compound; method; remark; result
BaHfxTi1−xO3 (x = 0.75)–LaScxIn1−xO3 (x = 0.25) heterointerface on a (001) BiScO3 substrate; an ML model of a dielectric-dependent hybrid with spin–orbit coupling; this method failed a lab check; band offset CBM(LaSc0.25In0.75O3) − CBM(BaHf0.75Ti0.25O3) 1.3 eV
β-AlGaO3–β-Al0.25In0.25Ga1.5O3 heterointerface on a (001) β-Al0.25Ga1.75O3 substrate; an ML model of a dielectric-dependent hybrid with spin–orbit coupling; this method failed a lab check; band offset CBM(β-Al0.25In0.25Ga1.5O3) − CBM(β-AlGaO3) -0.9 eV